Learned estimates of DFT results for materials that may not exist (not first-principles results)

We ran ML-r²SCAN on a film of VZn on amorphous HfO₂, interfacial oxygen 7 nm⁻² (remark: a learned potential made the glass) and found that its work per unit area to separate the interface without relaxation is 2.88 J/m².

We ran ML-r²SCAN on a film of TiFe on amorphous HfO₂ (remark: a learned potential made the glass) and found that its work per unit area to separate the interface without relaxation is 3.56 J/m².

We ran ML-r²SCAN on a film of crystalline NbMoC₂ on amorphous ZrO₂ (remark: a learned potential made the glass) and found that its work per unit area to separate the interface without relaxation is 1.47 J/m².

We ran ML-r²SCAN on a film of Pt₃Tl on amorphous ZrO₂ (remark: a learned potential made the glass) and found that its work per unit area to separate the interface without relaxation is 0.80 J/m².

We ran ML-r²SCAN on a film of largely disordered Ti₃Sc on amorphous HfSiO₄, interfacial oxygen 2 nm⁻² (remark: a learned potential made the glass) and found that its work per unit area to separate the interface without relaxation is 3.50 J/m².

We ran ML-r²SCAN on a film of YHf on amorphous Al₂O₃, interfacial oxygen 7 nm⁻² (remark: a learned potential made the glass) and found that its work per unit area to separate the interface without relaxation is 2.86 J/m².

When a film of crystalline LuZn on amorphous HfSiO₄ is calculated with ML-r²SCAN (remark: a learned potential made the glass), the work per unit area to separate the interface without relaxation is 2.86 J/m².

When crystalline Hf3Pd on amorphous Al2O3 is calculated with ML-r²SCAN (remark: a learned potential made the glass), the work per unit area to separate the interface without relaxation is 3.95 J/m².

When a film of Bi₃Pt on amorphous Al₂O₃ is calculated with ML-r²SCAN (remark: a learned potential made the glass), the work per unit area to separate the interface without relaxation is 0.17 J/m².

When a film of Ga₃Y on amorphous HfSiO₄ is calculated with ML-r²SCAN (remark: a learned potential made the glass), the work per unit area to separate the interface without relaxation is 1.32 J/m².

When CrBi on amorphous SiO2 is calculated with ML-r²SCAN (remark: a learned potential made the glass), the work per unit area to separate the interface without relaxation is 0.04 J/m².

We ran ML-r²SCAN on W3Zr on amorphous ZrO2 (remark: a learned potential made the glass) and found that its work per unit area to separate the interface without relaxation is 3.57 J/m².

We ran ML-r²SCAN on a film of Mo₃Ru on amorphous SiO₂ (remark: a learned potential made the glass) and found that its work per unit area to separate the interface without relaxation is 1.61 J/m².

We ran ML-r²SCAN on a film of Al₃Sb on amorphous SiO₂ (remark: a learned potential made the glass) and found that its work per unit area to separate the interface without relaxation is 0.51 J/m².

We ran ML-r²SCAN on a film of GaTi on amorphous HfSiO₄ (remark: a learned potential made the glass) and found that its work per unit area to separate the interface without relaxation is 1.20 J/m².

We ran ML-r²SCAN on a film of GaZn on amorphous Al₂O₃ (remark: a learned potential made the glass) and found that its work per unit area to separate the interface without relaxation is 0.75 J/m².

We ran ML-r²SCAN on largely disordered Re3Ba on amorphous ZrO2 (remark: a learned potential made the glass) and found that its work per unit area to separate the interface without relaxation is 3.20 J/m².

When a film of Tc₃Ir on amorphous ZrO₂ is calculated with ML-r²SCAN (remark: a learned potential made the glass), the work per unit area to separate the interface without relaxation is 2.64 J/m².

We ran ML-r²SCAN on a film of crystalline Zr₃Mo on amorphous HfO₂, interfacial oxygen 2 nm⁻² (remark: a learned potential made the glass) and found that its work per unit area to separate the interface without relaxation is 3.61 J/m².

When a film of largely disordered RhTi on amorphous Al₂O₃ is calculated with ML-r²SCAN (remark: a learned potential made the glass), the work per unit area to separate the interface without relaxation is 3.72 J/m².

When TiY on amorphous Al2O3 with 7 O/nm² between them is calculated with ML-r²SCAN (remark: a learned potential made the glass), the work per unit area to separate the interface without relaxation is 2.78 J/m².

We ran ML-r²SCAN on a film of Bi₃In on amorphous HfO₂ (remark: a learned potential made the glass) and found that its work per unit area to separate the interface without relaxation is 0.37 J/m².

When Ca3Bi on amorphous HfO2 is calculated with ML-r²SCAN (remark: a learned potential made the glass), the work per unit area to separate the interface without relaxation is 2.72 J/m².

When a film of La₃Ir on amorphous Al₂O₃ is calculated with ML-r²SCAN (remark: a learned potential made the glass), the work per unit area to separate the interface without relaxation is 2.76 J/m².

When a film of Ti₃Mg on amorphous Al₂O₃ is calculated with ML-r²SCAN (remark: a learned potential made the glass), the work per unit area to separate the interface without relaxation is 2.61 J/m².

We ran ML-r²SCAN on a film of Si₃Cu on amorphous Al₂O₃ (remark: a learned potential made the glass) and found that its work per unit area to separate the interface without relaxation is 1.61 J/m².

We ran ML-r²SCAN on a film of Pd₃Pt on amorphous Al₂O₃ (remark: a learned potential made the glass) and found that its work per unit area to separate the interface without relaxation is 1.10 J/m².

When a film of FeZn on amorphous ZrO₂ is calculated with ML-r²SCAN (remark: a learned potential made the glass), the work per unit area to separate the interface without relaxation is 0.98 J/m².

When a film of largely disordered Pb₃Ta on amorphous Al₂O₃ is calculated with ML-r²SCAN (remark: a learned potential made the glass), the work per unit area to separate the interface without relaxation is 0.50 J/m².

When a film of WSi₃ on amorphous Al₂O₃ is calculated with ML-r²SCAN (remark: a learned potential made the glass), the work per unit area to separate the interface without relaxation is 1.31 J/m².

When a film of CdNi on amorphous ZrO₂ is calculated with ML-r²SCAN (remark: a learned potential made the glass), the work per unit area to separate the interface without relaxation is 0.67 J/m².

When a film of PtSc on amorphous SiO₂ is calculated with ML-r²SCAN (remark: a learned potential made the glass), the work per unit area to separate the interface without relaxation is 1.96 J/m².